Output of a DFT surrogate for known or invented materials (not simulated directly):

According to ML-r²SCAN, lanthanum in silver at 700 K has an intergranular segregation free energy of -0.91 eV.

According to ML-r²SCAN, gallium in aluminum at 750 K has an intergranular segregation free energy of -0.24 eV.

According to ML-r²SCAN, Mg in hcp Co at 700 K has an intergranular segregation free energy of -0.46 eV.

At the ML-r²SCAN level, gallium in copper at 450 K shows an intergranular segregation free energy of -0.23 eV.

According to ML-r²SCAN, S in Al at 700 K has an intergranular segregation free energy of -1.04 eV.

According to ML-r²SCAN, manganese in palladium at 600 K has an intergranular segregation free energy of -0.01 eV.

At the ML-r²SCAN level, Pd in W at 500 K shows an intergranular segregation free energy of -1.52 eV.

At the ML-r²SCAN level, mercury in cobalt at 900 K shows an intergranular segregation free energy of -0.69 eV.

At the ML-r²SCAN level, arsenic in titanium at 700 K shows an intergranular segregation free energy of -0.46 eV.

According to ML-r²SCAN, I in Ni at 650 K has an intergranular segregation free energy of -1.32 eV.

According to ML-r²SCAN, Y-doped hcp-Co at 500 K has an intergranular segregation free energy of -1.38 eV.

At the ML-r²SCAN level, indium in titanium at 500 K shows an intergranular segregation free energy of -0.24 eV.